| Formula | Space group | Theory | R at the reflectance dip [%] |
|---|---|---|---|
| Ca16Zn5In4Ga6 | I4/mmm | ML-r2SCAN | 52 |
| Ba9PaSn22Au2S6 | Fdd2 | ML-r2SCAN | 47 |
| Ba4NiAu2 intermetallic | C2/m | ML-r2SCAN | 39 |
| YbS2Si2 | I4/mmm | ML-r2SCAN | 23 |
| ScZrBi2 | I41/amd | ML-r2SCAN | 43 |
| thulium lead germanide Tm5Pb3Ge | P63/mcm | ML-r2SCAN | 46 |
| O5Zn8 | I-43m | ML-r2SCAN | 18 |
| Ca2Ti2NbGa4Sb2 | Cm | ML-r2SCAN | 44 |
| Mg5TiIn4 | P4/mmm | ML-r2SCAN | 68 |
| Mg6InAs6Rh8 | P-62m | ML-r2SCAN | 40 |
| Cu2Fe5 intermetallic | R-3m | ML-r2SCAN | 49 |
| vanadium tungsten germanide V3W3Ge2 | R32 | ML-r2SCAN | 56 |
| Sr2Ca2La3Ag intermetallic | Cmmm | ML-r2SCAN | 53 |
| Sc4Pd2OGa | R-3m | ML-r2SCAN | 31 |
| BiSnSi2 | Cmcm | ML-r²SCAN+rVV10 | 56 |
| AlPd9Pt2 intermetallic | P4/mmm | ML-r2SCAN | 61 |